Mg2TiSb4PbO15 (space group P-31m) by ML-G0W0 with spin-orbit coupling => estimated band gap 4.10 eV